Estimated by a model fitted to DFT

ML-estimated r2SCAN+rVV10 gives the magnesium tungstate (010)/lanthanum (111) interface (remark: this method failed a lab check: a work of adhesion's change between two substrates) a reversible work per unit area to separate the interface into two free surfaces of 1.3 J m⁻². ML-estimated r2SCAN+rVV10 predicts that fcc aluminum (100) on top of C-type praseodymium(III) oxide (100) (remark: this method failed a lab check: work of separation) has a work per unit area to separate the interface into two free surfaces of 1.2 J m⁻². ML-estimated r2SCAN+rVV10 gives the ditantalum silicide (112)/aluminum (001) interface (remark: this method has passed no lab check, and failed one on pairs that react) a reversible work per unit area to separate the interface into two free surfaces of 3.2 J m⁻². ML-estimated r2SCAN+rVV10 gives trigonal zirconium diselenide (0001) on top of orthorhombic Y3TaO7 (110) a work per unit area to separate the interface into two free surfaces of 0.5 J m⁻². ML-estimated r2SCAN+rVV10 gives trigonal IrGe4 (10-10) on top of cubic yttrium monoselenide (100) a work per unit area to separate the interface into two free surfaces of 1.5 J m⁻². ML-estimated r2SCAN+rVV10 predicts that cubic dititanium carbide (100) on top of D022 NbGa3 (001) has a work per unit area to separate the interface into two free surfaces of 3.1 J m⁻². ML-estimated r2SCAN+rVV10 predicts that tetragonal yttrium tetraboride (100) on top of trigonal titanium diselenide (0001) has a work per unit area to separate the interface into two free surfaces of 1.3 J m⁻². ML-estimated r2SCAN+rVV10 predicts that trigonal Ti6O (10-10) on top of β-BeO2H2 (011) (remark: this method failed a lab check: work of separation) has a work per unit area to separate the interface into two free surfaces of 1 J m⁻². ML-estimated r2SCAN+rVV10 gives cubic MgPd (110) on top of monoclinic hafnium triselenide (001) (remark: this method failed a lab check: work of separation) a work per unit area to separate the interface into two free surfaces of 1.1 J m⁻². ML-estimated r2SCAN+rVV10 predicts that tetragonal Cu2CdSiTe4 (001) on top of P-AuBr (001) has a work per unit area to separate the interface into two free surfaces of 0.3 J m⁻². ML-estimated r2SCAN+rVV10 gives Pm-3m ScF3(100) on Fm-3m MgO(100) a work per unit area to separate the interface into two free surfaces of 0.4 J m⁻². ML-estimated r2SCAN+rVV10 gives hexagonal tantalum diboride (10-12) on top of MAX-phase Ti2GaN (10-11) a work per unit area to separate the interface into two free surfaces of 3.1 J m⁻². ML-estimated r2SCAN+rVV10 predicts that Fd-3m TiW(110) [bcc (110)] on P-6m2 NbN(10-12) has a work per unit area to separate the interface into two free surfaces of 4.6 J m⁻². ML-estimated r2SCAN+rVV10 predicts that I41/amd Sn(110) on P63/mmc Li3P(0001) (remark: this method failed a lab check: work of separation) has a work per unit area to separate the interface into two free surfaces of 0.7 J m⁻². ML-estimated r2SCAN+rVV10 gives Fm-3m Pt(111) on P4/nmm CuMnAs(100) a work per unit area to separate the interface into two free surfaces of 3.8 J m⁻². ML-estimated r2SCAN+rVV10 predicts that R-3m Sb(0001) on P-6m2 MoP(0001) has a work per unit area to separate the interface into two free surfaces of 2.5 J m⁻². ML-estimated r2SCAN+rVV10 gives hexagonal SrPd5 (0001) on top of fcc actinium (111) a work per unit area to separate the interface into two free surfaces of 4 J m⁻². ML-estimated r2SCAN+rVV10 gives cubic SrPd2 (111) on top of trigonal germanium dioxide (10-10) (remark: this method failed a lab check: work of separation) a work per unit area to separate the interface into two free surfaces of 2.7 J m⁻². ML-estimated r2SCAN+rVV10 gives cubic carbon (110) on top of half-Heusler lithium zinc nitride (110) a work per unit area to separate the interface into two free surfaces of 3.2 J m⁻². ML-estimated r2SCAN+rVV10 predicts that cubic iron rhodium (110) on top of hexagonal magnesium (10-11) has a work per unit area to separate the interface into two free surfaces of 2.5 J m⁻². ML-estimated r2SCAN+rVV10 predicts that Fm-3m NbN(100) on Pm-3m SrMg(110) has a work per unit area to separate the interface into two free surfaces of 1.5 J m⁻². ML-estimated r2SCAN+rVV10 predicts that tetragonal terbium oxytelluride (103) on top of cubic copper(I) bromide (110) has a work per unit area to separate the interface into two free surfaces of 0.8 J m⁻². ML-estimated r2SCAN+rVV10 gives cubic lithium bromide (100) on top of tetragonal zinc gallium telluride (100) a work per unit area to separate the interface into two free surfaces of 0.2 J m⁻². ML-estimated r2SCAN+rVV10 gives Fm-3m Cu(111) on Cmcm ScGe(001) a work per unit area to separate the interface into two free surfaces of 2.4 J m⁻².